Q: What does ML-DFT-PBEsol give for Ti₁₂Sn₄GeC₃N₄ (space group Cmmm, orthorhombic)?
A: The shear elastic modulus is 91 GPa.

Q: What does ML-r²SCAN+rVV10 with HSE06 band edges give for tetragonal PbTiO₃(100)/InS(100)?
A: The valence band discontinuity ΔEv (positive if higher in PbTiO₃) is 0.87 eV.

Q: What does ML-HSE06 + spin-orbit coupling give for Zn0.6875Cd0.3125Se/Zn0.8125Cd0.1875Se on Zn0.0625Cd0.9375S(001) (remark: this method failed a lab check)?
A: The conduction band discontinuity ΔEc (positive if higher in Zn₀.₈₁₂₅Cd₀.₁₈₇₅Se) is 0.11 eV.

Task: estimate the ML-r²SCAN+D3 result for amorphous GaSiSe (atomic ratio Ga:Si:Se = 24:19:57) (remark: a learned potential made the glass).
Answer: estimated E_gap (excl. tail states) 2.05 eV

Task: estimate the ML-DFT-r2SCAN result for amorphous Al₁₈.₆Ge₁₇.₉O₆₃.₆ (remark: a learned potential made the glass).
Answer: static relative permittivity εr 8.3

Q: What does ML-r²SCAN with HSE06's shift give for amorphous Te₂₅.₇Si₇.₇O₆₆.₇ (remark: a learned potential made the glass; this method failed a lab check)?
A: The estimated Tauc-plot optical bandgap is 3.65 eV.

Task: estimate the ML-DFT-r2SCAN result for LuIn₁₇Al₆O₃₆ (space group P1, triclinic).
Answer: estimated VBM–CBM gap 2.37 eV

Task: estimate the ML-PBEsol+U result for Co₃ZrO₅ (space group Pca2₁, orthorhombic).
Answer: static k value 19.5